# Learned estimates of DFT results for real and hypothetical materials

compound; symmetry; case; method; remark; result
LaAlSi2; C2/m, no. 12; -; ML-DFT-r2SCAN; -; Drude plasma frequency 2.92 eV
Sr2Ni4GeAs3; P-4m2, no. 115; (112) surface; an ML model of the study of adsorption in HSE06+D4 (starting from r2SCAN+rVV10's structures); -; O adsorption energy (HSE06+D4) -0.08 eV
a-Hf69W12N13H6 (at.%, mass density 2.153 g cm⁻³); -; -; ML-DFT-r2SCAN; a learned potential made the glass; static dielectric constant 17.1
Al2Ge2O7; P2/m, no. 10; -; ML-DFT-HSE06; -; predicted band gap 5.18 eV
K2WO4; Fd-3m; -; ML-r2SCAN+U+rVV10; -; formation enthalpy -2.32 eV/atom
Ti2VO4; C222_1, no. 20; -; ML-r2SCAN+U; -; formation enthalpy -2.87 eV/atom
SrIn3SbRh4; R-3m, no. 166; -; ML-DFT (LDA); -; formation enthalpy -0.47 eV/atom
Hf3SnO8; P2, no. 3; niobium at the hafnium position (Nb_Hf); ML-DFT-HSE06; further charges may be stable; E(0/-) - E_VBM 4.68 eV
Y2In3N5; Cmc2_1, no. 36; (100) surface, from the bulk band edges; ML-r2SCAN+rVV10; -; ionization potential (IP) 4.51 eV
amorphous Ti67Sb19Ta14 oxide; -; -; ML-DFT-HSE06; a learned potential made the glass; predicted energy gap including band tails 3.90 eV
P4/nmm SrHBr(001) on Pnma YAlS3(001); -; -; ML-r2SCAN+rVV10 with HSE06 band edges; -; valence band offset of SrHBr with respect to YAlS3 -0.31 eV
a-Ge20As25Se55 (at.%); -; -; ML-r2SCAN+D3; a learned potential made the glass; formation energy -0.08 eV/atom